Neural-network predictions (not calculations):

With ML-r²SCAN, we obtain for amorphous SiO2/HfO2 with a mixed-oxide dipole layer (50% Ag, 50% V) (remark: a learned potential made the glass; this method failed a lab check; the HfO2 is largely crystalline) a shift in threshold voltage of -0.616 V.
Calculations on amorphous SiO2/HfO2 with an oxide layer of 50% Sm and 50% Mg with ML-r²SCAN (remark: a learned potential made the glass; this method failed a lab check; the HfO2 is largely crystalline) yield a shift in threshold voltage of -0.439 V.
Calculations on amorphous SiO2/HfO2 with an oxide layer of 75% Na and 25% Sn with ML-r²SCAN (remark: a learned potential made the glass; this method failed a lab check; the HfO2 is largely crystalline) yield a shift in threshold voltage of -1.262 V.
Calculations on amorphous SiO2/HfO2 with a mixed-oxide dipole layer (50% Sc, 50% W) with ML-r²SCAN (remark: a learned potential made the glass; this method failed a lab check; the HfO2 is largely crystalline) yield a shift in threshold voltage of -0.140 V.
With ML-r²SCAN, we obtain for amorphous SiO2/HfO2 with a mixed-oxide dipole layer (50% Ga, 50% Li) (remark: a learned potential made the glass; this method failed a lab check; the HfO2 is largely crystalline) a shift in threshold voltage of -0.529 V.
Calculations on amorphous SiO2/HfO2 with a mixed-oxide dipole layer (75% Li, 25% Sr) with ML-r²SCAN (remark: a learned potential made the glass; this method failed a lab check; the HfO2 is largely crystalline) yield a shift in threshold voltage of -0.965 V.
With ML-r²SCAN, we obtain for amorphous SiO2/HfO2 with a mixed-oxide dipole layer (75% Sc, 25% W) (remark: a learned potential made the glass; this method failed a lab check; the HfO2 is largely crystalline) a shift in threshold voltage of -0.123 V.
With ML-r²SCAN, we obtain for amorphous SiO2/HfO2 with an oxide layer of Pm, at 10.9×10¹⁴ cations/cm² (remark: a learned potential made the glass; this method failed a lab check; the HfO2 is largely crystalline) a shift in threshold voltage of -0.546 V.